Estimated by a model fitted to DFT

ML-estimated HSE06 run on β-SiC, N on Si's site next to P on Si's site finished: pair binding energy at total charge 0 = 0.57 eV
ML-predicted HSE06 run on BN (space group F-43m), Ge_B-Ge_B complex finished: binding energy (positive if they attract) (Ge_B(+1) + Ge_B(+1) → Ge_B–Ge_B(+2)) = -0.93 eV
surrogate HSE06 run on c-Si, phosphorus in place of one silicon atom next to a cobalt atom at an interstitial site finished: neutral-state association energy = 0.24 eV
surrogate HSE06 run on β-Si3N4, H interstitial beside an As_N substitution finished: equilibrium binding energy at mid-gap = 0.37 eV
surrogate HSE06 run on sapphire (Al2O3), Li on Al's site next to a vacancy of O finished: binding energy in the neutral charge state = 7.49 eV
estimated HSE06 run on polar orthorhombic HfO2, nearest-neighbor pair of a lithium atom at an interstitial site and tungsten on the hafnium site finished: reaction energy gain for W_Hf(-4) + Li_i(-1) → W_Hf–Li_i(-5) = 1.37 eV
estimated HSE06 run on zinc-blende GaAs, single O atom replacing As and a single O atom replacing As on neighbouring sites finished: binding energy of the 0 complex = 1.15 eV
ML-HSE06 run on bixbyite In2O3 (space group Ia-3), Mo_In-Ti_In complex finished: binding energy (positive if they attract) (Mo_In(+1) + Ti_In(+1) → Mo_In–Ti_In(+2)) = -0.29 eV
ML-predicted HSE06 run on zinc-blende AlAs (space group F-43m), Br_As substitutional defect and interstitial Mn side by side finished: binding energy with the Fermi level at the valence band's top = -1.13 eV
ML-estimated HSE06 run on α-quartz SiO2 (space group P3221), N on O's site next to Te on O's site finished: binding energy evaluated at mid-gap = 0.59 eV
ML-HSE06 run on wurtzite AlN, nearest-neighbour pair of interstitial N and the Ni_i defect finished: complex binding energy, N_i(-3) + Ni_i(0) → N_i–Ni_i(-3) = 1.09 eV
estimated HSE06 run on HfZrO4 (space group Pc), Ti at a site normally held by Hf directly beside the Fe_i defect, an ordered alloy finished: charge-conserving binding energy for Ti_Hf(-1) + Fe_i(0) → Ti_Hf–Fe_i(-1) = 0.35 eV